Estimated by a model fitted to DFT

ML-predicted r2SCAN+rVV10 gives R-3m MoB2(01-12) on P21/m Pt6Si5(001) a work per unit area to separate the interface into two free surfaces of 3.46 J/m^2. ML-predicted r2SCAN+rVV10 gives tetragonal MoSi₂ (001) on B2 PrCd (100) a work per unit area to separate the interface into two free surfaces of 3.04 J/m^2. ML-predicted r2SCAN+rVV10 predicts that cubic V₃Sn (100) on CaFe2O4-type SrY₂O₄ (001) (remark: this method failed a lab check: work of separation) has a work per unit area to separate the interface into two free surfaces of 1.76 J/m^2. ML-predicted r2SCAN+rVV10 gives cubic Ca (111) on tetragonal Zr₂Si (101) a work per unit area to separate the interface into two free surfaces of 1.8 J/m^2.